Learned estimates of DFT results:

Within ML-HSEsol, Mg2Ga2Se3S in Pmn2_1, No. 31 (remark: without LO-TO splitting) is found to have a highest optical phonon frequency at Γ of 363 cm⁻¹.
Within ML-r²SCAN with HSE06 band edges, the point defect N_S in Cu2CdSnSe2S2 in Fmm2, No. 42 (remark: further charges may be stable) is found to have a (0/1−) charge transition level above the VBM of 0.12 eV.
melt-quenched amorphous SiO2–GeO2–B2O3–La2O3 (69.3 mol% SiO2, 19 mol% GeO2, 7.8 mol% B2O3, 3.9 mol% La2O3) was studied in ML-r²SCAN+rVV10 (remark: a learned potential made the glass), where its mass density (ρ) equals 2.76 g/cc.
Within ML-DFT-r2SCAN, V2SnO7 in P63/m is found to have a formation energy from the elements of -2.30 eV/atom.
Within ML-r²SCAN+rVV10, C7H10P2O in Pca2_1, No. 29 is found to have an estimated band gap of 4.10 eV.
Within ML-r²SCAN+D3, melt-quenched amorphous In26Te5Se69 (at.%) (remark: a learned potential made the glass) is found to have an estimated electronic gap not counting tail states of 1.28 eV.
Within ML-DFT-r2SCAN, an amorphous SiO2/HfO2 gate stack with 50% Po–50% Zr oxide dipole layer (remark: a learned potential made the glass; this method failed a lab check; the HfO2 is largely crystalline) is found to have a ΔVth of -0.679 V.
Within ML-r²SCAN+rVV10 with HSE06 band edges, monolayer WSe2 on NiSi2(110) (remark: this method failed a lab check) is found to have an n-type barrier height of 1.22 eV.